{"formula": "Ba4 O1 Se3", "sg": "No. 25", "xc": "ML-r2SCAN+rVV10", "hole effective mass [mₑ]": 1.08}